At the ML-r²SCAN+rVV10 with HSE06 band edges level, P63/mmc NbSe2(0001) on R-3m Sb2Te3(0001) (remark: this method failed a lab check) shows an n-type Schottky barrier of 0.32 eV.
At the ML-HSE level, a Zn4B6O12Te(100) slab in #217 (from the bulk band edges) shows an E_vac − E_VBM of 8.45 eV.
According to ML-r²SCAN+rVV10 with HSE06 band edges, SnS2 monolayer on a Rh (111) electrode (remark: this method failed a lab check) has an n-type Schottky barrier of 0.43 eV.
According to ML-r²SCAN, Y3Sc2Ga6Pd5Rh9 in R3m has an enthalpy of formation of -0.86 eV/atom.
According to ML-HSE, KSnBr3 in Pnma has a predicted electronic band gap of 2.94 eV.
At the ML-r²SCAN level, a Zn2YFe9(0001) slab in #166 shows a H adsorption energy (r2SCAN) of -0.65 eV.
According to ML-r²SCAN, the (001) surface of SrYBSe4 in P21/m has a surface energy γ of 0.40 J/m^2.
According to ML-r²SCAN+rVV10 with HSE06 band edges, I-42d ZnSnP2(110) on I4/mmm Sr4As2O(001) has a band offset VBM(ZnSnP2) − VBM(Sr4As2O) of -0.13 eV.
According to ML-r²SCAN+rVV10, a K3SbSe3(100) slab in #198 has an E_vac − E_VBM of 4.28 eV.
At the ML-r²SCAN on a learned potential's paths level, B migration by the vacancy mechanism in YFe2B2 in I4/mmm (path: the easiest) shows a diffusion energy barrier of 2.97 eV.
At the ML-r²SCAN level, amorphous Sc46Al25V19Ti10 oxide (remark: a learned potential made the glass) shows a static relative permittivity of 18.1.
According to ML-r²SCAN with HSE06 band edges, Nd substituting for Ca in calcium metavanadate in #12 (remark: further charges may be stable; 4f levels left out) has a trap level Et − Ev (1+/0) of 3.49 eV.
At the ML-HSE level, BeBi2Se4 in #166 shows an enthalpy of formation of -0.44 eV/atom.
At the ML-r²SCAN level, Mg2GeSiN4 in #4 (at a temperature of 300 K) shows a κL (isotopically pure) of 57 W/m·K.
According to ML-r²SCAN, Ta5W4Mo in #123 has a predicted electronic band gap of 0.00 eV.
According to ML-r²SCAN+rVV10 with HSE06 band edges, a film of FePt (100) on SrCl2 (111) (remark: this method failed a lab check) has an n-type Schottky barrier of 2.52 eV.
At the ML-r²SCAN+rVV10 with HSE06 band edges level, a film of LiGa (100) on AgAlS2 (101) (remark: this method failed a lab check) shows an n-type Schottky barrier of 1.17 eV.
At the ML-HSE level, K2AgRhTe2 in #187 shows a predicted electronic band gap of 0.24 eV.
According to an ML model of a dielectric-dependent hybrid with spin–orbit coupling, the junction between β-Ga1.75In0.25O3 and β-Ga1.25Al0.75O3, strained to β-Al0.75In0.25GaO3 (001) (remark: this method failed a lab check) has a band offset CBM(β-Al0.75Ga1.25O3) − CBM(β-In0.25Ga1.75O3) of 0.79 eV.
At the ML-r²SCAN+rVV10 level, La2SnAt2 in #164 shows an effective mass of electrons of 0.36 mₑ.
At the ML-r²SCAN level, the (101) surface of GeZrTe3 in Pnma shows an E_vac − E_VBM of 4.73 eV.
According to ML-r²SCAN, a double perovskite La2ZnRhO6(010) slab has a surface energy γ of 1.27 J/m^2.
According to ML-r²SCAN+U+rVV10, Li5CrPbCl12 in #166 has an effective hole mass of 2.82 mₑ.
At the ML model of a dielectric-dependent hybrid with spin–orbit coupling level, the junction between Pb0.5Ca0.5TiO3 and Ag0.5K0.5TaO3, strained to PrScO3 (001) (remark: this method failed a lab check) shows a band offset VBM(Ca0.5Pb0.5TiO3) − VBM(K0.5Ag0.5TaO3) of 1.00 eV.